Estimates, from a fitted model

# ML-estimated fundamental band gap [electron volts]
K$_9$Al$_4$Hg$_3$As$_9$ is 1.2
MgSe0.1S0.9 is 5.0
CsNbTi2O7 is 3.4
Cd$_{0.66}$Zn$_{0.34}$Se is 2.0
CuGa$_{0.9}$In$_{0.1}$S$_2$ (#122) is 2.3
Ba$_2$BeWO$_6$ is 3.6
Ga$_2$S$_{0.3}$Se$_{2.7}$ is 2.3
Lu2PdS5 is 1.2